Surrogate-model predictions

Compound  Symmetry  System  Theory  Result
monoclinic Ga2O3  -  molybdenum dopant on a gallium site neighboring an iron interstitial  ML-estimated HSE06  binding energy (positive if they attract) (Mo_Ga(0) + Fe_i(0) → Mo_Ga–Fe_i(0)) 0.22 eV
YOF  R-3m, no. 166  boron hopping between interstitial positions, rhombohedral, q = +1  ML-predicted HSE06  migration barrier 0.95 eV
In2O3  Ia-3, no. 206  hydrogen hopping between interstitial positions, bixbyite, q = -1  estimated HSE06  migration barrier 1.42 eV
w-AlN  -  indium dopant on an aluminum site neighboring an aluminum-site vacancy  estimated HSE06  binding energy (positive if they attract) (Fermi level at the valence band's top) 0.01 eV